{"compound": "Cu(110)/1L PtS2 contact", "method": "ML-r2SCAN+rVV10", "unrelaxed work of separation W_sep [J/m^2]": 1.43}
{"compound": "monolayer SnO on Pd(110)", "method": "ML-r2SCAN+rVV10", "unrelaxed work of separation W_sep [J/m^2]": 2.58}
{"compound": "CoSi2(111)/1L Bi2Se3 contact", "method": "ML-r2SCAN+rVV10", "unrelaxed work of separation W_sep [J/m^2]": 0.40}
{"compound": "TiN(100)/1L MoSSe (Se side down) contact", "method": "ML-r2SCAN+rVV10", "unrelaxed work of separation W_sep [J/m^2]": 0.64}
{"compound": "ZrTe2/1L BiOCl contact", "method": "ML-r2SCAN+rVV10", "unrelaxed work of separation W_sep [J/m^2]": 0.21}
{"compound": "monolayer MoSi2N4 on Zn(0001)", "method": "ML-r2SCAN+rVV10", "unrelaxed work of separation W_sep [J/m^2]": 0.37}
{"compound": "Pb(111)/1L ZrSe3 contact", "method": "ML-r2SCAN+rVV10", "unrelaxed work of separation W_sep [J/m^2]": 0.75}
{"compound": "NbS2/1L ZrNCl contact", "method": "ML-r2SCAN+rVV10", "unrelaxed work of separation W_sep [J/m^2]": 0.24}
{"compound": "TiSe2/1L SnS contact", "method": "ML-r2SCAN+rVV10", "unrelaxed work of separation W_sep [J/m^2]": 0.35}
{"compound": "Nb(110)/1L PbI2 contact", "method": "ML-r2SCAN+rVV10", "unrelaxed work of separation W_sep [J/m^2]": 2.29}
{"compound": "monolayer GeS on Sn(101)", "method": "ML-r2SCAN+rVV10", "unrelaxed work of separation W_sep [J/m^2]": 0.46}
{"compound": "As(0001)/1L phosphorene contact", "method": "ML-r2SCAN+rVV10", "unrelaxed work of separation W_sep [J/m^2]": 0.31}
{"compound": "monolayer PtTe2 on Sb(0001)", "method": "ML-r2SCAN+rVV10", "unrelaxed work of separation W_sep [J/m^2]": 0.31}
{"compound": "Pd(100)/1L MoTe2 contact", "method": "ML-r2SCAN+rVV10", "unrelaxed work of separation W_sep [J/m^2]": 1.71}
{"compound": "Ti(11-20)/1L HfSe2 contact", "method": "ML-r2SCAN+rVV10", "unrelaxed work of separation W_sep [J/m^2]": 2.80}
{"compound": "TaC(100)/1L Bi2Te3 contact", "method": "ML-r2SCAN+rVV10", "unrelaxed work of separation W_sep [J/m^2]": 0.67}
{"compound": "TaC(100)/1L SnS contact", "method": "ML-r2SCAN+rVV10", "unrelaxed work of separation W_sep [J/m^2]": 0.83}
{"compound": "HfSiS/1L HfS2 contact", "method": "ML-r2SCAN+rVV10", "unrelaxed work of separation W_sep [J/m^2]": 0.26}
{"compound": "MoSi2(110)/1L WS2 contact", "method": "ML-r2SCAN+rVV10", "unrelaxed work of separation W_sep [J/m^2]": 0.65}
{"compound": "VSe2/1L ZrSe2 contact", "method": "ML-r2SCAN+rVV10", "unrelaxed work of separation W_sep [J/m^2]": 0.27}
{"compound": "Pd(100)/1L PtSe2 contact", "method": "ML-r2SCAN+rVV10", "unrelaxed work of separation W_sep [J/m^2]": 1.79}
{"compound": "monolayer ZrNCl on Zn(10-10)", "method": "ML-r2SCAN+rVV10", "unrelaxed work of separation W_sep [J/m^2]": 0.29}
{"compound": "Cu3Au(111)/1L GaTe contact", "method": "ML-r2SCAN+rVV10", "unrelaxed work of separation W_sep [J/m^2]": 0.73}
{"compound": "ZrSiS/1L SnSe contact", "method": "ML-r2SCAN+rVV10", "unrelaxed work of separation W_sep [J/m^2]": 0.39}